Estimates for ideal, clean interfaces

[ML-estimated r2SCAN+rVV10] Pnma ZrGe(001) on I4/mmm ZrH2(101): work of separation = 1.86 J/m²